WGe₀.₄₁₂Si₁.₆₄₈ (room temperature) — ML-estimated elastic constant C12: 109 GPa

I7 Nb1 Sr1 (room temperature) — ML-estimated elastic constant C12: 14.5 GPa